Estimates, from a fitted model

Each compound, then its ML-estimated static dielectric constant
ErTiTaS6 is 42.8
ZnH<sub>14</sub>Se<sub>0.99</sub>S<sub>0.01</sub>O<sub>11</sub> is 5.3
Gd0.6Sm1.4Zr2O7 is 33.3
Cs2Ga2Ge3O10 is 7.5
Ce4Ta3GaO15 is 26.4
Dy<sub>2</sub>MnCoO<sub>6</sub> is 16.4
GdNbTiN<sub>6</sub>O<sub>21</sub> is 8.1
cubic Cd<sub>0.85</sub>Hg<sub>0.15</sub>Se (space group F-43m, cubic) is 11.6
Rb<sub>2</sub>CoIr<sub>2</sub>Se<sub>6</sub> is 10.2
K<sub>3</sub>Nb<sub>3</sub>As<sub>2</sub>O<sub>14</sub> is 18.7
SrGe2MgO6 is 8.9
SbClO<sub>2</sub> is 8.8
P<sub>0.9</sub>As<sub>0.1</sub> is 12.7
Al<sub>0.8</sub>In<sub>0.2</sub>As is 10.9
AgLaCrTeO8 is 11.5
InCl3 (space group R-3c) is 6.7
CaCuS2 is 12.9
Sr2CuSi2O7 is 7.9
BaH<sub>2</sub>C<sub>2</sub>S<sub>5</sub> is 7.5
InS<sub>0.02</sub>Se<sub>0.98</sub> is 10.0
orthorhombic LaSmO<sub>3</sub> (space group Pnma, orthorhombic) is 28.3
CrGaS2 is 11.2
MoH<sub>6</sub>C<sub>2</sub>S<sub>2</sub> is 4.97
monoclinic FeGaGeO<sub>4</sub>(OH) (space group P2<sub>1</sub>/c, monoclinic) is 9.3
YbBi<sub>2</sub>S<sub>4</sub>Br is 29.0
Hf<sub>3</sub>Ta<sub>4</sub>TiCu<sub>2</sub>O<sub>20</sub> is 26.6
PrTiNbS6 is 36.0
Al<sub>2</sub>Cu<sub>3</sub>S<sub>6</sub>O<sub>18</sub> is 5.9
BaTi<sub>0.998</sub>Fe<sub>0.002</sub>O<sub>3</sub> is 264
YNbSiO<sub>6</sub> is 16.7
Na<sub>0.5</sub>Ag<sub>1.5</sub>MoS<sub>4</sub> is 9.1
Ba<sub>2</sub>Mg<sub>0.94</sub>Zn<sub>0.06</sub>WO<sub>6</sub> is 18.5